ML-r2SCAN+rVV10 predicts that a Rh (001)/molybdenum disilicide-type WSi2 (110) stack (remark: this method failed a lab check) has a reversible work per unit area to separate the interface into two free surfaces of 5.40 J/m².

ML-r2SCAN, without spin-orbit coupling, over all directions gives MgNiSn2O6 (No. 62) an average electron effective mass of 0.30 m_e.

ML-r2SCAN gives the AlAs (110)/TaPd3 interface an interface energy of 0.64 J/m².

ML-PBEsol gives Hf7B2SN3 (P-3m1) an electron-phonon resistivity at 300 K of 39.2 μΩ cm.

ML-r2SCAN predicts that Cs2AgLuF6 (No. 225) has a bulk modulus of 47.8 GPa.

ML-r2SCAN predicts that a neutral copper-site vacancy (V(Cu)) in CuGePS (No. 160) (copper chemical potential at its upper limit) has an E_f of 0.60 eV.

ML-r2SCAN+rVV10 gives Ir(001) on Sr-ended SrVO3(001) (cubic perovskite structure) (remark: this method failed a lab check) a reversible work per unit area to separate the interface into two free surfaces of 1.61 J/m².

ML-r2SCAN+U, with HSE06's ε∞ gives Li3Fe2(PO4)3 (P21/c) a low-frequency dielectric constant of 9.2.